Estimates for ideal, clean interfaces

* Fm-3m LaMg3(110) on Fm-3m Pt(111): surrogate r2SCAN+rVV10 work per unit area to separate the interface into two free surfaces 4.24 J/m²
* monoclinic Cu6Sn5(100)/rhombohedral KNdTe2(10-14): surrogate r2SCAN+rVV10 (remark: this method failed a lab check: work of separation) work per unit area to separate the interface into two free surfaces 0.66 J/m²